Surrogate-model predictions

Calculations on a Na interstitial complexed with Ca on the Hf site in monoclinic HfO2 (P21/c) with ML-estimated HSE yield a binding energy of the complex (Ca_Hf⁰ + Na_i⁺ → (Ca_Hf-Na_i)⁺, positive if bound) of 0.25 eV.